Formula, Space group, Case, Theory, Remark, Result
Cd3Mg3Se2S4, No. 7, -, ML-hybrid DFT (HSE06), -, estimated E_gap 2.88 eV
TiMg3O4F2, No. 62, -, ML-DFT (r2SCAN), -, effective mass (holes) 2.91 m_0
MgBaP3O2N5, No. 14, -, ML-hybrid DFT (HSE06), -, estimated E_gap 5.55 eV
AgBiSe2, R-3m, "(11-20) surface, from the bulk band edges", ML-hybrid DFT (HSE06), -, ionization potential 4.89 eV
(0001) Re4Zn8Sc9Ba3 surface, No. 166, -, ML-DFT (r2SCAN), -, surface energy 0.37 J/m^2
Si2Ni7RuPt5, R-3m, -, ML-DFT (r2SCAN), -, shear modulus G 86 GPa
amorphous N55B33P12 oxide, -, -, ML-DFT (r2SCAN), a learned potential made the glass, static relative permittivity 6.12
MoTmO4F, No. 12, point defect H_O, ML-DD-RSH-CAM, further charges may be stable; 4f levels left out, (-/0) defect level above the top of the valence band 6.63 eV